Q: What does ML-HSE06 give for Ag1 F4 O2 Tc1 in P-1?
A: The predicted direct band gap is 2.43 eV.

Task: estimate the ML-HSE06 result for Ac2 Hf1 Mg1 Pb3 S2 Se7 in Cc.
Answer: predicted direct band gap 2.24 eV